Source of all values: a machine-learned model estimating the named method's output, not calculations or measurements. Some random noise has been added.

Our estimated r2SCAN estimate of the best-site segregation energy for In on the Si sublattice in the interfacial region of amorphous SiO1.22N0.52/SiGe(001) (remark: an idealized interface; a learned potential made the glass) is -0.5 eV.
The estimated r2SCAN data give the dopant segregation energy (positive if the dopant prefers the semiconductor interior to every interface site) for one P atom in place of a host Si atom in the interfacial region of Pd/Si(110) (remark: an idealized interface) as -2.1 eV.
We consider one S atom in an interstitial position where Gd3Si5 (AlB2 type with ordered vacancies) meets Ge(111) (remark: an idealized interface), for which the estimated r2SCAN solute segregation energy (energy with the dopant at its preferred interface site less that with it in the semiconductor) is -4.74 eV.
Q: What is the estimated r2SCAN interface segregation energy (referenced to the dopant inside the semiconductor, negative if the best interface site attracts it) for one N atom in an interstitial position at the buried interface of amorphous HfO2-covered Ge(001) (remark: an idealized interface; a learned potential made the glass)? A: -0.91 eV.
Modelling the Ir(001)/ZrSiO4(100) (zircon structure) interface after the addition of 3.4e14 Mn atoms per square centimetre (remark: this method failed a lab check: a work of adhesion's change between two substrates) with estimated r2SCAN+rVV10, one finds that the interfacial work of separation (both surfaces relaxed, impurity retained by the one that binds it more strongly) is 1.5 J/m².
Applied to the K(110)/rock salt-type TiC(110) boundary decorated with H at a dose of 4.2e14 cm^-2 (remark: not checked against measurements), estimated r2SCAN gives the work of adhesion (energy per area to part the interface into relaxed surfaces, leaving the impurity where the energy is lower) as 0.53 J/m2.
Next is the interface between Fe(110) and Al-ended γ-LiAlO2-type LiAlO2(101) containing an amount of S equivalent to 3/4 ML (remark: this method failed a lab check: a work of adhesion's change between two substrates), where estimated r2SCAN+rVV10 puts the work of separation at 0.5 J/m².
For the complex formed when an interstitial Mn atom joins a vacancy whose nearest neighbours include two B in Ge (Fd-3m), the estimated HSE06 capture energy (drop in energy on adding one neutral interstitial to the neutral cluster) is 4.5 eV.
The estimated HSE06 number for the pairing energy (isolated neutral defects minus neutral pair, positive if bound) of the 1NN complex of a single S atom replacing As with a vacancy on the Ga sublattice in InGaAs2 (P-4m2) is 1.5 eV.
Based on estimated r2SCAN, the work of separation (relaxed, with the impurity staying on whichever surface gives the lower energy) for an interface holding O at 8.7 atoms per nm² between Li(110) and α-silicon nitride-type Si3N4(0001) (remark: not checked against measurements) is estimated at 0.8 J/m2.
If you need the work of separation (relaxed, with the impurity staying on whichever surface gives the lower energy) for Sn(100) on Pd2Si(10-11) (Fe2P structure) with an amount of Cl equivalent to 0.64 ML where the two meet (remark: this method has passed no lab check, and failed one on pairs that react), estimated r2SCAN+rVV10 gives 0.78 J/m².
According to estimated HSE06, the binding energy (neutral pair relative to its separate neutral parts, positive if bound) for the first-neighbour pair formed by a vacancy left by a missing Se atom and the Mn interstitial in bulk 2H-WSe2 equals 1.86 eV.
Question: For an interface between TaV2 and Si(110) containing interstitial Cu (remark: an idealized interface), what is the best-site segregation energy (interface minus semiconductor interior) in estimated r2SCAN? Answer: -2.3 eV.
What does estimated r2SCAN+rVV10 give for the relaxed interfacial work of separation of Ag(111)/TaN-ended ε-Fe2N-type Ta2N(-12-11) with F at an areal density of 11.8 nm^-2 between film and substrate (remark: this method has passed no lab check, and failed one on pairs that react)? 0.4 J/m².
Estimated r2SCAN | an interface between amorphous ScTaO4 and Si(001) containing the Pt_i defect (remark: an idealized interface; a learned potential made the glass) | interface segregation energy (lowest-energy interface site minus semiconductor bulk site) | about -0.44 eV
